A machine-learned model estimated all of the following values to approximate the stated functional; they are not calculations or measurements. Some random noise has been added.

For reference, the ML-estimated HSE06 pair stabilization energy (energy saved by combining two neutral defects into a neutral complex) for the H_i defect directly beside Mn at an interstitial site in Ge is about 2.15 eV.
The ML-estimated HSE06 value of the neutral-pair binding energy (positive when the pair is more stable than its separate neutral parts) for Ag at an interstitial site and a single S interstitial side by side in zinc-blende AlAs is 1.45 eV.
For the binding energy (drop in energy from two distant neutral defects to one neutral pair) for GeO2 (P3121) with an extra B atom between lattice sites sitting right next to Zr at a site normally held by Ge, the ML-estimated HSE06 value is about 2.1 eV.
Here the interface segregation energy (referenced to the dopant inside the semiconductor, negative if the best interface site attracts it) for an interface between HfGa3 and Si(110) containing the B_Si substitutional defect (remark: an idealized interface) is given by ML-estimated r2SCAN as -1.0 eV.
